ML estimates for real and hypothetical materials (not first-principles results)

compound  theory  remark  rigid work of separation [J/m2]
Rh3Ir on amorphous ZrO2  ML-DFT (r2SCAN)  a learned potential made the glass  1.76
ZrO₂ with a Re₃Lu metal gate, with 7 interfacial O atoms per nm²  ML-DFT (r2SCAN)  a learned potential made the glass  3.85
ZrO₂ with a Sc₃Ni metal gate  ML-DFT (r2SCAN)  a learned potential made the glass  4.62
Ca3Rh on amorphous SiO2  ML-DFT (r2SCAN)  a learned potential made the glass  2.49
largely disordered AuZr on amorphous Al2O3  ML-DFT (r2SCAN)  a learned potential made the glass  3.19
SiO₂ with a Tc₃Si metal gate  ML-DFT (r2SCAN)  a learned potential made the glass  0.84
HfSiO₄ with a crystalline SnPtN₂ metal gate  ML-DFT (r2SCAN)  a learned potential made the glass  0.92
SiO₂ with a crystalline MoZr metal gate  ML-DFT (r2SCAN)  a learned potential made the glass  2.93